Estimates for ideal, clean interfaces

K2SiF6 (110) [Fm-3m]/RbTmO2 (10-11) [R-3m] interface by estimated r2SCAN+rVV10 -> interface separation energy 0.34 J/m2
SrAg5 (0001) [P6/mmm]/YB6 (111) [Pm-3m] interface by estimated r2SCAN+rVV10 -> interface separation energy 1.56 J/m2
Fd-3m YNi2(110) on Pnma Ca2SiO4(010) by estimated r2SCAN+rVV10 (remark: this method failed a lab check: work of separation) -> interface separation energy 1.53 J/m2
I-4 Ni3P(110) on Pm-3m NbRh3(110) by estimated r2SCAN+rVV10 -> interface separation energy 3.5 J/m2
Tb2O2Te (102) [I4/mmm]/CaZn2P2 (10-11) [P-3m1] interface by estimated r2SCAN+rVV10 -> interface separation energy 0.91 J/m2
Li (100) [Im-3m]/Ti2N (210) [P42/mnm] interface by estimated r2SCAN+rVV10 -> interface separation energy 1.63 J/m2
Pm-3m VIr3(110) on Fd-3m La2Zr2O7(110) by estimated r2SCAN+rVV10 (remark: this method failed a lab check: work of separation) -> interface separation energy 1.71 J/m2
Al (110) [Fm-3m]/ZrGe2 (010) [Cmcm] interface by estimated r2SCAN+rVV10 -> interface separation energy 2.4 J/m2
Os (0001) [P63/mmc]/Ba2MgWO6 (111) [Fm-3m] interface by estimated r2SCAN+rVV10 (remark: this method failed a lab check: work of separation) -> interface separation energy 1.47 J/m2
Ni (110) [Fm-3m]/Hf5Si3 (10-10) [P63/mcm] interface by estimated r2SCAN+rVV10 -> interface separation energy 4.3 J/m2
P-31m CaSb2O6(10-12) on R-3m CdCN2(01-12) by estimated r2SCAN+rVV10 -> interface separation energy 0.89 J/m2
F-43m ZnSe(100) on P21/c ZnAs2(100) by estimated r2SCAN+rVV10 -> interface separation energy 0.58 J/m2
MnSb (10-10) [P63/mmc]/YNi2 (110) [Fd-3m] interface by estimated r2SCAN+rVV10 -> interface separation energy 2.7 J/m2
In (110) [I4/mmm]/CuCl (110) [F-43m] interface by estimated r2SCAN+rVV10 (remark: this method failed a lab check: work of separation) -> interface separation energy 0.55 J/m2
AlInP2 (100) [P-4m2] [zincblende (110)]/ZnAl2Te4 (100) [I-4] interface by estimated r2SCAN+rVV10 -> interface separation energy 0.24 J/m2
YAlO3 (001) [Pnma]/RbDyO2 (10-14) [R-3m] interface by estimated r2SCAN+rVV10 -> interface separation energy 1.19 J/m2
Mo2N (001) [I41/amd]/La (100) [Fm-3m] interface by estimated r2SCAN+rVV10 -> interface separation energy 2.53 J/m2
AcH2 (111) [Fm-3m]/SiO2 (101) [P41212] interface by estimated r2SCAN+rVV10 (remark: this method failed a lab check: work of separation) -> interface separation energy 2.52 J/m2
Al2O3 (01-12) [R-3c]/BaCl2 (001) [Pnma] interface by estimated r2SCAN+rVV10 -> interface separation energy 0.67 J/m2
CuPd (110)/TiSi-ended Ti5Si3 (10−11) (Mn5Si3 type) interface by estimated r2SCAN+rVV10 (remark: this method has passed no lab check, and failed one on pairs that react) -> work of interfacial separation per unit area 3.78 J/m2
WB2 (0001) [P63/mmc]/Ge2ON2 (100) [Cmc21] interface by estimated r2SCAN+rVV10 (remark: this method failed a lab check: work of separation) -> interface separation energy 3.71 J/m2
Ag (110) [Fm-3m]/ZnCr2O4 (110) [Fd-3m] interface by estimated r2SCAN+rVV10 (remark: this method failed a lab check: work of separation) -> interface separation energy 1.33 J/m2
PaAs2 (001) [P4/nmm]/AgLaOS (102) [P4/nmm] interface by estimated r2SCAN+rVV10 (remark: this method failed a lab check: work of separation) -> interface separation energy 1.66 J/m2
Al3Sc (111)/RuO2 (101) (rutile type) interface by estimated r2SCAN+rVV10 (remark: this method has passed no lab check, and failed one on pairs that react) -> work of interfacial separation per unit area 4.17 J/m2